Machine-learning estimates, not calculations

- cubic CaO(100)/orthorhombic Sr2Ta2O7(010) interface: ML-estimated r²SCAN+rVV10 work of interfacial separation 0.73 J m-2